Learned estimates of DFT results for possibly hypothetical materials:

ML-r2SCAN run on HfZrNb2Ge2 (I4mm, No. 107) finished: shear modulus = 65 GPa
ML-HSE06 run on Zn15V16SbO48 (P1, No. 1) finished: electronic permittivity = 4.79
ML-r2SCAN run on Mo2Fe3Al (P6_3/mmc, No. 194) finished: plasma frequency = 2.45 eV
ML-r2SCAN+rVV10 run on BaRhIrO6(11-20) slab (P312, No. 149) finished: surface energy = 1.05 J/m2
ML-HSE06 with spin–orbit coupling run on AlGaAs (50% Al)–In0.8125Ga0.1875As0.375P0.625 heterointerface grown on Zn0.5625Mg0.4375S(001) (remark: this method failed a lab check) finished: hole barrier from the first layer into the second = -0.19 eV
ML-r2SCAN+rVV10 run on amorphous Hf59Cu26Zr15 oxide (remark: a learned potential made the glass) finished: Young's modulus = 133 GPa
ML-HSE06 run on amorphous Si74Sr20Ti6 oxynitride with 14% N (remark: a learned potential made the glass) finished: estimated gap with tail states = 3.85 eV
ML-r2SCAN run on Pt3GaSi5(10-12) slab (P3m1, No. 156) finished: surface energy = 1.11 J/m2
ML-r2SCAN+rVV10 with HSE06 band edges run on Ca-terminated CaZrO3(010)/La(111) interface finished: electron barrier = 0.84 eV
ML-r2SCAN run on CrAs2O4 (P-1, No. 2) finished: estimated band gap = 1.27 eV
ML-r2SCAN run on HfPd3 (I4/mmm, No. 139), one hafnium and one palladium atom with their lattice sites swapped, charge: 0 finished: energy to exchange two nearby atoms = 2.49 eV
ML-r2SCAN run on melt-quenched amorphous Mo43Co29B28 (remark: a learned potential made the glass) finished: formation energy = 0.00 eV/atom